We used a machine-learned model to estimate what the named method would give for every value below; these are not calculations or measurements. Some random noise has been added.

The surrogate HSE06 value of the binding energy (separated minus paired, all defects neutral) for the nearest-neighbour configuration of an added Ru atom on top of the layer and Ga on the W sublattice in monolayer WSe2 is 3.7 eV.
Method: surrogate HSE06; property: binding energy (drop in energy from two distant neutral defects to one neutral pair); structure: one Co atom in place of a host Ge atom and one Sr atom in place of a host Ge atom in adjacent positions in the quartz-type GeO2 lattice; value: about 2.0 eV.
Here the pair binding strength (energy by which the neutral pair lies below its separate neutral constituents) for monolayer MoTe2 with one Mo atom adsorbed on the sheet sitting right next to a vacancy left by a missing Te atom is given by surrogate HSE06 as about 1.74 eV.
Within surrogate HSE06, the defect-pair binding energy (all species neutral, positive for attraction) for the Ba_Ga substitutional defect and a single Pt interstitial side by side in GaAs comes to 1.7 eV.
The binding energy (drop in energy from two distant neutral defects to one neutral pair) that surrogate HSE06 assigns to Al substituting for Cu adjacent to one Mo atom in an interstitial position in Cu2O (Pn-3m) is 1.7 eV.
As for C substituting for O in the first coordination shell of Be at a site normally held by Sr in tetragonal SrTiO3 (remark: all defects neutral), the binding energy with surrogate HSE06 comes out at about 0.3 eV.
Going by surrogate HSE06, the defect-pair binding energy (all species neutral, positive for attraction) for a pair of adjacent defects in monolayer MoTe2 comprising a single Fe adatom and an extra H atom on the monolayer should be 1.5 eV.
Question: For substitutional Cu on the Sc site next to substitutional P on the O site in Sc2O3 (remark: all defects neutral), what is the defect-pair binding energy in surrogate HSE06? Answer: about 2.4 eV.
Surrogate HSE06 | one Cu atom in an interstitial position directly beside an interstitial vanadium atom in bixbyite In2O3 | neutral-pair binding energy | 0.52 eV
Within surrogate HSE06, the neutral-pair binding energy for a complex of one C atom in place of a host O atom and the Te-on-O substitution at nearest-neighbour separation in Si2N2O (Cmc21) comes to about 0.22 eV.
Evaluating the pair dissociation energy (energy needed to split the neutral pair into isolated neutral defects) for W substituting for Zr with a single N atom replacing O as its nearest neighbour in monoclinic ZrO2 with surrogate HSE06 gives 2.3 eV.
Note that the surrogate HSE06 defect binding energy (pair and separate parts all uncharged, positive means bound) for a pair of adjacent defects in litharge-type SnO comprising interstitial Ag and interstitial Na is about 0.9 eV.
In the surrogate HSE06 description of B occupying one Cd site as a nearest neighbour of the Ru_i defect in zinc-blende CdTe, the pair stabilization energy (energy saved by combining two neutral defects into a neutral complex) is 2.3 eV.
For an extra Pt atom between lattice sites in the first coordination shell of Ta at an interstitial site in zinc-blende InP, surrogate HSE06 gives the neutral-pair binding energy (positive when the pair is more stable than its separate neutral parts) as 0.8 eV.
Here the binding energy (cost of moving the two defects far apart, all species neutral) for the 1NN complex of Br at a site normally held by F with the Cd_Ca substitutional defect in CaF2 (Fm-3m) is given by surrogate HSE06 as 1.3 eV.
The complex binding energy (sum of the two neutral formation energies minus that of the neutral pair) that surrogate HSE06 assigns to the Al_i defect and one Sr atom in place of a host Ga atom on neighbouring sites in InGaAs2 is 1.46 eV.
The table lists the surrogate HSE06 pair binding strength (energy by which the neutral pair lies below its separate neutral constituents) for one Se atom in place of a host S atom adjacent to Si occupying one S site in ZnS (F-43m) as 0.58 eV.
